Surrogate-model predictions

SmRh(100)/Nb5Ge3(110) stack by estimated r2SCAN+rVV10 -> W_sep 4.46 J/m²
MoB2(01-12)/Pt(111) stack by estimated r2SCAN+rVV10 -> W_sep 4.24 J/m²
I4/mcm Zr2Si(001) on I4/m Ta4N5(001) by estimated r2SCAN+rVV10 -> W_sep 3.8 J/m²
Nb2AlC(10-10)/RuO2(100) stack by estimated r2SCAN+rVV10 -> W_sep 3.39 J/m²
FePt(100)/ZnGeAs2(110) stack by estimated r2SCAN+rVV10 (remark: this method failed a lab check: work of separation) -> W_sep 2.32 J/m²
β-W(100)/ScAlN2(010) [wurtzite (10-10)] stack by estimated r2SCAN+rVV10 (remark: this method failed a lab check: work of separation) -> W_sep 3.53 J/m²
Cu(100)/YPd3(110) stack by estimated r2SCAN+rVV10 -> W_sep 3.19 J/m²
Ag(100)/MnO(100) stack by estimated r2SCAN+rVV10 (remark: this method failed a lab check: work of separation) -> W_sep 1.06 J/m²